Estimates for ideal, clean interfaces

formula, functional, remark, work of separation W_sep [J/m2]
cubic Mo₃Si (100) covered by rhombohedral NiS (101̄1), estimated r2SCAN+rVV10, -, 3.42
tetragonal TlInTe₂ (110) covered by cubic Ag (100), estimated r2SCAN+rVV10, this method failed a lab check: work of separation, 1.14
rhombohedral NaHoS₂ (0001) covered by cubic SrTl (110), estimated r2SCAN+rVV10, this method failed a lab check: work of separation, 0.86
P63/mmc WSe2(0001) on P21/m PbTi3O7(001), estimated r2SCAN+rVV10, -, 0.32
Fd-3m LiGa(111) on Fm-3m TiN(100), estimated r2SCAN+rVV10, -, 1.17
hexagonal KSnAs (101̄0) covered by tetragonal SrHCl (001), estimated r2SCAN+rVV10, -, 0.27
Fm-3m YSe(100) on P63/mmc Ta2AlC(0001), estimated r2SCAN+rVV10, -, 2.14
cubic LuIr₂ (110) covered by hexagonal Zr (101̄0), estimated r2SCAN+rVV10, -, 4.78
P-3m1 HfSe2(0001) on P-3m1 BaMg2As2(0001), estimated r2SCAN+rVV10, -, 0.43
Pb (001)–Al-terminated V₂AlC (0001) interface, estimated r2SCAN+rVV10, "this method has passed no lab check, and failed one on pairs that react", 1.38
P63mc BeO(10-10) on P212121 BeO2H2(011), estimated r2SCAN+rVV10, -, 1.02
Im-3m Nb(110) on Fd-3m YPt2(110), estimated r2SCAN+rVV10, -, 3.98
tetragonal SrS₂ (001) covered by cubic TiW (110) [bcc (110)], estimated r2SCAN+rVV10, this method failed a lab check: work of separation, 3.6
hexagonal InGaO₃ (0001) covered by tetragonal Nb₃B₂ (110), estimated r2SCAN+rVV10, this method failed a lab check: work of separation, 3.3
P-1 Bi4O7(010) on P63mc CdSe(11-20), estimated r2SCAN+rVV10, -, 0.67
monoclinic MoO₂ (101̄) covered by hexagonal Zr (101̄1), estimated r2SCAN+rVV10, -, 4.25
Ce (111)–YB₂ (101̄1) interface, estimated r2SCAN+rVV10, "this method has passed no lab check, and failed one on pairs that react", 2.44
W(110) on KBr(001) (rock salt structure), estimated r2SCAN+rVV10, this method failed a lab check: a work of adhesion's change between two substrates, 0.52
cubic Sr₃SnO (100) covered by hexagonal Lu (0001), estimated r2SCAN+rVV10, -, 1.68
P21/c Pd7Se2(001) on Pm-3m LuPd(100), estimated r2SCAN+rVV10, -, 4.26
tetragonal Ag₂BaGeS₄ (110) covered by tetragonal Ta₂Ni (211), estimated r2SCAN+rVV10, this method failed a lab check: work of separation, 2.44
Fe(110) on LiTaO3(10−10) (lithium niobate structure), estimated r2SCAN+rVV10, this method failed a lab check: a work of adhesion's change between two substrates, 1.51
P6/mmm BaAg5(11-21) on P21/c MoO2(100), estimated r2SCAN+rVV10, -, 1.19
cubic TbZn (100) covered by cubic TiN (100), estimated r2SCAN+rVV10, -, 2.14
cubic TbTe (100) covered by hexagonal Cd (101̄1), estimated r2SCAN+rVV10, -, 0.93
orthorhombic Sr₂PdO₃ (001) covered by cubic HoHg (110), estimated r2SCAN+rVV10, this method failed a lab check: work of separation, 1.68
orthorhombic Nb₃B₄ (101) covered by tetragonal MoSi₂ (101), estimated r2SCAN+rVV10, -, 4.4
hexagonal NiSb (101̄0) covered by hexagonal Nb₃Te₄ (101̄0), estimated r2SCAN+rVV10, -, 0.98
Fm-3m BaS(100) on Pnma BeAl2O4(010), estimated r2SCAN+rVV10, -, 1.32
orthorhombic La₃TaO₇ (110) covered by orthorhombic NiSi (001), estimated r2SCAN+rVV10, this method failed a lab check: work of separation, 1.38
hexagonal PrBr₃ (112̄0) covered by tetragonal Co₂B (110), estimated r2SCAN+rVV10, this method failed a lab check: work of separation, 0.85
P63/mmc MoTe2(0001) on Fm-3m PbSe(100), estimated r2SCAN+rVV10, -, 0.38